Estimates, from a fitted model

# ML-estimated lattice thermal conductivity [W/mK]; ML-estimated bulk modulus B [GPa]
Cd3Ge5Mg2P10 = 9.1 76
GaSeSn = 6.5 35.8
RuSn3 = 1.77 102
GeSb4Se7 = 0.67 42.7
As4RuV = 7.1 146
LiAlS2 = 10.9 50
Be2CaSb2 = 7.5 57
Na0.8Li0.2Hg = 0.67 24.1
Ir3Si2Y = 10.3 219
Ga7Hf10NbRu2 = 5.2 144
ZnGeSb2 = 7.3 57
BaSe4SiSr = 0.69 31.9
Cu0.01Ho1.96Sm0.04TeSe2 = 2.14 50
Ga2K2P3 = 3.19 37.6
ZrMn1.85Fe0.15Ge2 = 5.8 129
Nb0.85CoSb0.95Sn0.05 = 3.97 152
Ba2GeP2 = 1.43 40.5
EuMnRb2Sb2 = 0.70 21.2
Cu3H5N5O2 = 2.52 18.0
Co0.4Ni0.6Si = 7.7 176
PRhSb = 15.7 147
HfSbIr = 10.5 170
Al2As6Sr5 = 1.37 48.3
MgP2Sn = 14.3 63
R-3 GeSmTe3 = 1.18 32.7
Ba2O6TaTm = 3.29 157
LaZn2As2 = 3.05 68
K0.83Cs0.17Bi2 = 0.83 29.8
LuCuSb = 3.92 78
Cu0.11Ag0.89InTe2 = 1.23 35.9
Bi17La6Se6 = 1.19 56
Nd0.75Sm0.25Ni0.78Sc2.08 = 2.39 55